the interface between a-Ti0.6Al0.4O1.8 and GaN was studied in ML-r2SCAN with hybrid band edges (remark: a learned potential made the glass; this method failed a lab check), where its conduction band offset (insulator relative to the semiconductor) equals 1.09 eV. One tellurium and one silicon atom with their lattice sites swapped in SiTe5 [Cmcm, #63] (charge: 0) was studied in ML-r2SCAN+rVV10, where its energy required to interchange two atoms on nearby lattice sites equals 1.67 eV. Within ML-r²SCAN, the (001) surface of La3Ag4Ga7 [C2/m, #12] is found to have a surface energy of 0.97 J/m². MnV2TeO7 [P-1, #2] was studied in ML-r2SCAN+rVV10, where its hole mass equals 8.6 mₑ. Sc2Pd4Al27 [P1] was studied in ML-r²SCAN, where its formation energy per atom equals -0.31 eV atom⁻¹. Within ML-r²SCAN, Cs7MgNb7I2O27 [P1, #1] is found to have a static dielectric constant κ of 16.8. Within ML-r2SCAN+rVV10, Pnma SrHfO3(001) on Ia-3 Dy2O3(110) (remark: this method failed a lab check) is found to have an interfacial work of separation of 1.74 J/m². NaSc3O3N [Pm-3m] was studied in ML-r²SCAN, where its bulk modulus equals 185 GPa. Within ML-r²SCAN, a neutral In vacancy in Se3In [Pm-3m] (In-rich) is found to have an energy of formation of 1.52 eV. Pr2GaO3N [I4mm, #107] was studied in ML-r²SCAN, where its bulk modulus equals 169 GPa. Within ML-r²SCAN, NiGeF6 [R-3, #148] (remark: without LO-TO splitting) is found to have a highest phonon wavenumber at q = 0 (without LO–TO splitting) of 651 cm^-1. Within ML-r2SCAN+U, the (131) surface of Ca5MnO6 [C2/m, #12] is found to have a surface energy of 0.76 J/m².